Typical ML-estimated band gap of Pb0.8Ag0.2Se (lead silver selenide): 0.03 electronvolts